Output of a DFT surrogate for materials that may not exist

When CoInMnTi2B3 (space group P-6m2, #187) is calculated with ML-r²SCAN, the absorption cross section per unit volume of a small sphere in water from 700 to 1350 nm is 4.68 μm²/μm³.

When Ga2Pd9Y (space group P4/mmm, #123) is calculated with ML-r²SCAN, the absorption cross section per unit volume of a small sphere in water from 700 to 1350 nm is 4.90 μm²/μm³.

When YTi5N3O3 (space group P-31m) is calculated with ML-r²SCAN, the absorption cross section per unit volume of a small sphere in water from 700 to 1350 nm is 4.28 μm²/μm³.

We ran ML-r²SCAN on Ag5AsSe6 (space group C2/m, #12) and found that its absorption cross section per unit volume of a small sphere in water from 700 to 1350 nm is 9.4 μm²/μm³.

When Ga3Sc6Hf6Si (space group P3m1, #156) is calculated with ML-r²SCAN, the absorption cross section per unit volume of a small sphere in water from 700 to 1350 nm is 4.63 μm²/μm³.

We ran ML-r²SCAN on Y4Au2O (space group I4/mmm) and found that its absorption cross section per unit volume of a small sphere in water from 700 to 1350 nm is 7.06 μm²/μm³.

We ran ML-r²SCAN on Ti4Ir2Zn5 (space group P2/m) and found that its absorption cross section per unit volume of a small sphere in water from 700 to 1350 nm is 4.35 μm²/μm³.

We ran ML-r²SCAN on Nb8Zn (space group I4/mmm, #139) and found that its absorption cross section per unit volume of a small sphere in water from 700 to 1350 nm is 3.23 μm²/μm³.